Estimated by a model fitted to DFT

Formula & Method & Remark & Work of separation [J m-2] \\
\hline
Al(001)–Ta3N5(011) interface & estimated r2SCAN+rVV10 & this method failed its lab check & 1.39 \\
TiAlN2(110) [P4/mmm] [rock salt (100)] on a BaZnOS(010) [Cmcm] substrate & estimated r2SCAN+rVV10 & this method failed a lab check: work of separation & 0.57 \\
Be(0001)–MoSi-terminated Mo3Si(001) interface & estimated r2SCAN+rVV10 & this method has passed no lab check, and failed one on pairs that react & 3.27 \\
Ni(111) [Fm-3m] on a BaZrO3(100) [Pm-3m] substrate & estimated r2SCAN+rVV10 & this method failed a lab check: work of separation & 1.25 \\
NbP(001) [I41md] on a Cr3C(001) [Pnma] substrate & estimated r2SCAN+rVV10 & - & 4.9 \\
RuAl(110) [Pm-3m] on a BaNbO3(111) [Pm-3m] substrate & estimated r2SCAN+rVV10 & - & 3.01 \\
Ti2GaN(0001) [P63/mmc] on a Cu2CdSnTe4(001) [I-42m] substrate & estimated r2SCAN+rVV10 & this method failed a lab check: work of separation & 2.77 \\
P6/mmm TaB2(0001) on F-43m GaAs(111)B & estimated r2SCAN+rVV10 & this method failed a lab check: work of separation & 3.45 \\
V2C(111) [Pbcn] on a CdO(100) [Fm-3m] substrate & estimated r2SCAN+rVV10 & this method failed a lab check: work of separation & 2.92 \\
I4/mcm Mo2B(101) on Fm-3m MgS(100) & estimated r2SCAN+rVV10 & this method failed a lab check: work of separation & 1.89 \\
Pnma Ni2Si(001) on P-31m SrSb2O6(10-11) & estimated r2SCAN+rVV10 & this method failed a lab check: work of separation & 2.32 \\
Pt(111)–Ni2Si(210) interface & estimated r2SCAN+rVV10 & this method has passed no lab check, and failed one on pairs that react & 4.21 \\
Os(10-10) [P63/mmc] on a Ni(100) [Fm-3m] substrate & estimated r2SCAN+rVV10 & - & 4.96 \\
YPt3(100) [Pm-3m] on a Li3NbO4(110) [I-43m] substrate & estimated r2SCAN+rVV10 & this method failed a lab check: work of separation & 1.12 \\
FeNi3(110) [Pm-3m] on a KNdTe2(10-14) [R-3m] substrate & estimated r2SCAN+rVV10 & this method failed a lab check: work of separation & 1.59 \\
Fm-3m Ag(100) on I4/mmm NbPd3(001) & estimated r2SCAN+rVV10 & - & 2.97 \\
NbP(101) [I41md] on a Ti3B4(001) [Immm] substrate & estimated r2SCAN+rVV10 & - & 3.82 \\
R-3m SrZrN2(10-14) on F-43m BAs(100) & estimated r2SCAN+rVV10 & - & 2.78 \\
Ti5Se4(110) [I4/m] on an AgInS2(110) [I-42d] substrate & estimated r2SCAN+rVV10 & this method failed a lab check: work of separation & 0.98 \\
ZrIr3(111) [Pm-3m] on a Pt3Si(110) [C2/m] substrate & estimated r2SCAN+rVV10 & - & 4.7 \\
Ni3Sn4(001) [C2/m] on a PdCoO2(01-15) [R-3m] substrate & estimated r2SCAN+rVV10 & - & 2.42 \\
BP(100) [F-43m] on a LiCl(100) [Fm-3m] substrate & estimated r2SCAN+rVV10 & - & 0.13 \\
NiSi2(111) [Fm-3m] on an AcH2(111) [Fm-3m] substrate & estimated r2SCAN+rVV10 & - & 1.72 \\
Pt2Si(101) [I4/mmm] on an ErMg(111) [Pm-3m] substrate & estimated r2SCAN+rVV10 & - & 3.58 \\